Machine-learning estimates, not calculations

Compound, Space group, System, Functional, Remark, Result
monoclinic ZrO2, -, complex of a Sc_Zr substitution and Zr substituting for O, ML-estimated HSE06, shallow levels aren't counted, position of the +3/+1 level above the VBM 3.3 eV
wurtzite ZnO, P63mc, Si substituting for Zn in the first coordination shell of a single C interstitial, ML-predicted HSE06, shallow levels aren't counted, +2/+1 thermodynamic level (from VBM) 2.46 eV
cubic Sc2O3, Ia-3, nearest-neighbour configuration of the Ga-on-Sc substitution and Al substituting for Sc, ML-HSE06, shallow levels aren't counted, transition level above valence band (+1/0) 0.62 eV
4H-SiC, -, Au at a site normally held by C immediately neighbouring N on the C sublattice, surrogate HSE06, shallow levels aren't counted, thermodynamic -1/-2 level above the valence band 2.63 eV
wurtzite AlN, -, B_Al-Ta_Al pair, estimated HSE06, shallow levels aren't counted, transition level above valence band (0/-1) 5.27 eV
zinc-blende ZnS, F-43m, C substituting for S paired with Si on the S site, estimated HSE06, shallow levels aren't counted, transition level above valence band (+1/0) 0.56 eV
wurtzite BeO, P63mc, substitutional Si on the Be site in the first coordination shell of N substituting for O, estimated HSE06, shallow levels aren't counted, "-1/-3 level, VBM-referenced 8.92 eV"
β-Si3N4, -, S_N substitutional defect next to the Se_N substitutional defect, ML-HSE06, shallow levels aren't counted, ε(+2/0) above the valence band maximum 3.81 eV
zinc-blende GaP, -, Li on the Ga site paired with a N atom at an interstitial site, ML-HSE06, shallow levels aren't counted, ε(-2/-3) − E_V 2.18 eV
diamond cubic Si, Fd-3m, Cu interstitial complexed with the vanadium interstitial, ML-estimated HSE06, shallow levels aren't counted, E(+2/+1) - E_VBM 0.48 eV
alpha-Al2O3, R-3c, nearest-neighbor pair of a Na interstitial and a Ti atom occupying an Al site, surrogate HSE06, shallow levels aren't counted, ε(+1/0) referenced to the valence band edge 5.46 eV
C, Fd-3m, single Nb atom replacing C next to substitutional S on the C site, ML-HSE06, shallow levels aren't counted, transition level for -1/-2 relative to the VBM 5.13 eV